Surrogate-model predictions

Crystal, System, Theory, Binding energy for Be_Si(-2) + Ge_Hf(0) → Be_Si–Ge_Hf(-2) [eV]
"hafnon, HfSiO4", nearest-neighbor pair of substitutional Ge on the Hf sublattice and Be substituting for Si, ML-HSE06, 0.39